Estimates from a network trained on simulations.

According to ML-r2SCAN+rVV10 with HSE06 band edges, tetragonal TiAl(110) on cubic ScPdSb(110) (remark: this method failed a lab check) has a Φ_Bn of 0.41 eV.
At the ML-r2SCAN+rVV10 with HSE06 band edges level, face-centered cubic Au(110) on cubic InAs(110) (remark: this method failed a lab check) shows a Φ_Bn of -0.25 eV.
At the ML-r2SCAN+rVV10 with HSE06 band edges level, P41212 Ti5Si4(100) on Fm-3m NaBr(100) (remark: this method failed a lab check) shows a Φ_Bn of 1.11 eV.
According to ML-r2SCAN+rVV10 with HSE06 band edges, cubic FeCo(110) on matlockite-type NdOCl(001) (remark: this method failed a lab check; 4f levels left out) has a Φ_Bn of 2.12 eV.